Values estimated by a neural network for real and hypothetical materials (not first-principles results):

| Formula | Space group | Case | Functional | Ionization potential (IP) [eV] |
|---|---|---|---|---|
| NaLiS (100) | P4/nmm | from the bulk band edges | ML-HSE06 | 5.29 |
| Cu4OI2 | I-42m | (102) surface | ML-r²SCAN | 4.76 |